To the reader: each result here is what a machine-learned model estimates the named functional would give, not a calculation or measurement. Some random noise has been added.

Checked the ML-estimated r2SCAN minimum segregation energy (interface minus semiconductor interior, at the most favourable site) for interstitial Co at the interface that Ge (110) forms with Hf$_{5}$Si$_{3}$ (remark: an idealized interface) and got about -2.9 eV.
Question: For vanadium at an interstitial site at the Ge (100) face beneath a layer of Pd (fcc) (remark: an idealized interface), what is the interfacial segregation energy (energy at the preferred interface site, taking the semiconductor interior as zero) in ML-estimated r2SCAN? Answer: -2.1 eV.
Modelling the Na interstitial at the interface of Lu on Si (100) (remark: an idealized interface) with ML-estimated r2SCAN, one finds that the dopant segregation energy is -1.4 eV.
The entry for P on a host lattice site at the Si (100) face beneath a layer of W (remark: an idealized interface) records the ML-estimated r2SCAN segregation energy per dopant atom as about -1.02 eV.
At the ML-estimated r2SCAN level, the segregation energy (minimum dopant energy over interface sites minus its energy within the semiconductor) for an interface between VN and Si (100) containing In substituting for Si (remark: an idealized interface) is -0.7 eV.
Note on Zn at a site normally held by Si placed at the Hf$_{3}$Si$_{2}$-on-Si (100) interface (remark: an idealized interface): bulk-to-interface transfer energy (dopant energy at the best interface site minus that in the semiconductor) with ML-estimated r2SCAN is about -2.07 eV.
Question: For the ZrSi/Ge (100) heterointerface hosting one O atom in an interstitial position (remark: an idealized interface), what is the segregation energy (final minus initial energy as the dopant leaves the semiconductor interior for the best interface site) in ML-estimated r2SCAN? Answer: about -2.2 eV.
In this work, the interface segregation energy (referenced to the dopant inside the semiconductor, negative if the best interface site attracts it) for N at an interstitial site at the buried interface of Zn-covered Si (111) (remark: an idealized interface) at the ML-estimated r2SCAN level is about -1.2 eV.
For Zn at an interstitial site at the interface of Ge (100) with an overlayer of La$_{3}$Sn$_{7}$ (remark: an idealized interface), we find the ML-estimated r2SCAN best-site segregation energy to be -1.6 eV.
Our ML-estimated r2SCAN estimate of the solute segregation energy (energy with the dopant at its preferred interface site less that with it in the semiconductor) for an interstitial S atom at the plane of contact between Nb$_{3}$Pt and Si (110) (remark: an idealized interface) is -2.0 eV.
In this work, the interface segregation energy (lowest-energy interface site minus semiconductor bulk site) for Mg occupying one Ge site at the junction of Cu and Ge (100) (remark: an idealized interface) at the ML-estimated r2SCAN level is about -1.5 eV.
Note that the ML-estimated r2SCAN segregation energy (final minus initial energy as the dopant leaves the semiconductor interior for the best interface site) for an interstitial vanadium atom in the interfacial region of ScGa$_{2}$/Si (100) (remark: an idealized interface) is -2.0 eV.
